Estimates, from a fitted model

Table. ML-estimated energy gap [eV].
Al0.95Ga0.05Br3, 5.1
SrTmClO2 (Cmcm), 5.7
Rb1.66Ti7.69Fe0.31O16, 2.5
Br1.5CaCl0.5, 6.7
Mn2Dy4Si5O18, 5.0
Sn0.88Ge0.12Se, 0.8
HPdN, 1.4
BaTiN2 (P4/nmm), 1.6